Learned estimates of DFT results for real and hypothetical materials (not first-principles results):

With ML-RPBE, we obtain for the (0 0 1) face of Rb$_3$Sr$_{10}$Cu$_2$Nb$_{15}$O$_{50}$ (P2/m) a ΔE$_{ads}$(CO) at the RPBE level of -0.6 eV.

With ML-RPBE, we obtain for the (1 1 2) face of Hf$_2$CuSb$_3$ (P-4m2) a sulfur adsorption energy calculated with the RPBE functional of -1.7 eV.

Calculations on the (010) surface of Ir3Ga2B (Pmm2) with ML-r²SCAN yield a ΔE_C* (r2SCAN) of 2.9 eV.

Calculations on the (1 0 1) face of NaBe$_2$BO$_4$ (I-42m) with an ML model of the study of adsorption in HSE06 (starting from r²SCAN's structures) yield a H adsorption energy (HSE06) of 1.1 eV.

Calculations on the (4 0 1) face of VNiRuRh (Pmmm) with an ML model of the study of adsorption in HSE06 (starting from r²SCAN's structures) yield an OH adsorption energy (HSE06) of -1.0 eV.

With an ML model of the study of adsorption in HSE06 (starting from r²SCAN+rVV10's structures), we obtain for the (11-20) face of SnGa$_4$P$_4$Te (R3m) an O adsorption energy (HSE06) of 0.4 eV.

Calculations on the (2 4 -1) face of Sr$_2$MgAg$_2$ (C2/c) with ML-RPBE yield a ΔE$_{ads}$(CO) at the RPBE level of -0.6 eV.

With an ML model of the study of adsorption in HSE06+D4 (starting from r²SCAN's structures), we obtain for the (1 0 -1) face of PdTi$_4$S$_8$ (C2/m) an O adsorption energy (HSE06+D4) of 0.9 eV.

With ML-r²SCAN, we obtain for the (110) surface of Ti2Rh9Pd (P4/mmm) an adsorption energy of CO calculated with the r²SCAN functional of -2.4 eV.

With ML-RPBE, we obtain for the (0001) surface of Tl3Co4B3IrRh15 (R3m) a nitrogen adsorption energy calculated with the RPBE functional of 0.3 eV.

With ML-RPBE, we obtain for the (1 3 2) face of La$_3$AsO$_3$ (C2/m) a hydrogen adsorption energy calculated with the RPBE functional of 0.0 eV.

With ML-RPBE, we obtain for the (11-20) surface of NaTa2N3 (R3m) a ΔE$_{ads}$(CO) at the RPBE level of -1.4 eV.

Calculations on the (111) surface of MgSc2Te4 (Fd-3m) with an ML model of the study of adsorption in HSE06+D4 (starting from r²SCAN+rVV10's structures) yield a CO adsorption energy (HSE06+D4) of -0.8 eV.

Calculations on the (10-11) face of Be$_5$PoTe$_4$ (R3m) with ML-r²SCAN yield an adsorption energy of CO calculated with the r²SCAN functional of -1.0 eV.

With an ML model of the study of adsorption in HSE06+D4 (starting from r²SCAN+rVV10's structures), we obtain for the (10-17) face of PdCu$_6$ (R-3m) an O adsorption energy (HSE06+D4) of 0.8 eV.

With ML-BEEF-vdW, on RPBE's structures, we obtain for the (0 1 1) face of PdGa (Pnma) an E$_{ads}$ of OH (BEEF-vdW) of -0.2 eV.

With ML-BEEF-vdW, on RPBE's structures, we obtain for the (2 0 -1) face of Zr$_2$CN (C2/m) an E$_{ads}$ of CO (BEEF-vdW) of -0.8 eV.

With ML-RPBE, we obtain for the (1 3 0) face of SeTi$_2$C (Cmcm) a ΔE$_{ads}$(CO) at the RPBE level of -1.2 eV.

With an ML model of the study of adsorption in HSE06 (starting from r²SCAN+rVV10's structures), we obtain for the (0 0 1) face of BaLa$_5$Ga$_3$ (P1) a CO adsorption energy (HSE06) of -2.3 eV.

With an ML model of the study of adsorption in HSE06 (starting from r²SCAN+rVV10's structures), we obtain for the (310) surface of Sr2Ta2O7 (Cmc21) a CO adsorption energy (HSE06) of -0.5 eV.

Calculations on a CMnV2(0001) slab (P63/mmc) with ML-RPBE yield a hydrogen adsorption energy calculated with the RPBE functional of -0.9 eV.

With ML-r²SCAN, we obtain for the (0001) face of Bi$_4$CdSe$_7$ (P-3m1) an adsorption energy of CO calculated with the r²SCAN functional of -0.2 eV.

Calculations on the (11-20) face of RhSb (P6$_3$/mmc) with an ML model of the study of adsorption in HSE06 (starting from r²SCAN's structures) yield a S adsorption energy (HSE06) of -0.6 eV.

Calculations on the (10-11) face of ScHgGa (P6$_3$mc) with ML-RPBE yield a ΔE$_{ads}$(CO) at the RPBE level of -1.0 eV.

Calculations on the (100) surface of CoTe2 (Pa-3) with an ML model of the study of adsorption in HSE06+D4 (starting from r²SCAN's structures) yield a H$_2$O adsorption energy (HSE06+D4) of -0.4 eV.

With ML-RPBE, we obtain for the (0001) face of Gd$_2$Mn$_3$InCo (P6$_3$/mmc) a ΔE$_{ads}$(HCOO) at the RPBE level of -2.9 eV.

Calculations on the (0001) face of Fe$_3$Ga (P6$_3$/mmc) with ML-RPBE yield a hydrogen adsorption energy calculated with the RPBE functional of -0.7 eV.

With ML-r²SCAN, we obtain for the (1 0 1) face of SrHgAl (Pnma) a ΔE_N* (r2SCAN) of -0.9 eV.

Calculations on the (1 0 0) face of Pd$_3$S$_4$ (Fd-3m) with ML-r²SCAN yield a ΔE_O* (r2SCAN) of 1.7 eV.

With an ML model of the study of adsorption in HSE06 (starting from r²SCAN's structures), we obtain for the (121) surface of YMgZn5 (Pnma) a CO adsorption energy (HSE06) of -0.9 eV.

With ML-RPBE, we obtain for the (100) surface of ZrSeO3 (I4/mcm) a ΔE$_{ads}$(OH) at the RPBE level of 1.1 eV.

Calculations on the (1 0 0) face of perovskite DyCoO$_3$ with an ML model of the study of adsorption in HSE06 (starting from r²SCAN's structures) yield a CO adsorption energy (HSE06) of -1.2 eV.